Estimates from a network trained on simulations (not first-principles results)

With ML-HSE06, we obtain for tetragonal SrLa2O4 [I41] an electronic contribution to the dielectric constant of 3.82. Calculations on tetragonal KTa3O8 [I4/mmm] with ML-r2SCAN yield a r2SCAN-calculated ε_inf of 4.44. Calculations on triclinic C18H12N6 [P-1] with ML-r2SCAN and r2SCAN+rVV10 yield an electronic contribution to the dielectric constant of 3.19. With ML-r2SCAN, we obtain for triclinic C26H48N2O4 [P-1] an electronic contribution to the dielectric constant of 2.47. With ML-HSE06, we obtain for Bi2MgZrO6 [R3] an electronic contribution to the dielectric constant of 4.94. Calculations on orthorhombic RbGaH4 [Pnma] with ML-HSE06 yield an electronic contribution to the dielectric constant of 2.56. Calculations on tetragonal Rb2MgZnF6 [P4/mmm] with ML-r2SCAN yield a r2SCAN-calculated ε_inf of 2.23. Calculations on rhombohedral K4PbI6 [R-3c] with ML-r2SCAN yield an electronic contribution to the dielectric constant of 3.54. Calculations on orthorhombic Ba2ScInTeSe4 [Cmc21] with ML-r2SCAN and r2SCAN+rVV10 yield an electronic contribution to the dielectric constant of 6.70. Calculations on orthorhombic CaAc2O4 [Pccn] with ML-HSE06 yield an electronic contribution to the dielectric constant of 3.79. With ML-r2SCAN, we obtain for In2GaP3O12 [P63/m] an electronic contribution to the dielectric constant of 2.83. With ML-r2SCAN, we obtain for orthorhombic Ni2(BO3)F [Pnma] an electronic contribution to the dielectric constant of 3.50.